Bi2Al4O9 (010)/KNdS2 (10-14) interface by ML-r2SCAN+rVV10 with HSE06 band edges (remark: 4f levels left out) → VBM of Bi2Al4O9 relative to KNdS2 -1.4 eV
RbF (100)/Rb2Te (111) interface by ML-r2SCAN+rVV10 with HSE06 band edges → VBM of RbF relative to Rb2Te -4.1 eV
Bi2GeTe4 (0001)/HgCdTe2 (001) [zincblende (100)] interface by ML-r2SCAN+rVV10 with HSE06 band edges → VBM of Bi2GeTe4 relative to HgCdTe2 -0.3 eV
Ia-3 Dy2O3(110) on P63/mmc ScAl3C3(0001) by ML-r2SCAN+rVV10 with HSE06 band edges (remark: 4f levels left out) → VBM of Dy2O3 relative to ScAl3C3 -4.3 eV
NaCl (110)/KNdTe2 (10-14) interface by ML-r2SCAN+rVV10 with HSE06 band edges (remark: 4f levels left out) → VBM of NaCl relative to KNdTe2 -3.7 eV
BaO (100)/FeSe2 (101) interface by ML-r2SCAN+rVV10 with HSE06 band edges → VBM of BaO relative to FeSe2 0.2 eV
BaNiF6 (11-20)/TiS2 (0001) interface by ML-r2SCAN+rVV10 with HSE06 band edges → VBM of BaNiF6 relative to TiS2 -3.5 eV
GaAs (111)A/SiC (110) [F-43m] interface by ML-r2SCAN+rVV10 with HSE06 band edges → VBM of GaAs relative to SiC 1.2 eV
BaF2 (110)/KBr (100) interface by ML-r2SCAN+rVV10 with HSE06 band edges → VBM of BaF2 relative to KBr -2.6 eV
CsCuO (100)/Ba4Sb2O (001) interface by ML-r2SCAN+rVV10 with HSE06 band edges → VBM of CsCuO relative to Ba4Sb2O -1.3 eV
WO3 (001)/TlBiS2 (10-11) interface, fit 2 by ML-r2SCAN+rVV10 with HSE06 band edges → VBM of WO3 relative to TlBiS2 -2.4 eV
LuN (100)/KBr (100) interface by ML-r2SCAN+rVV10 with HSE06 band edges → VBM of LuN relative to KBr 3.4 eV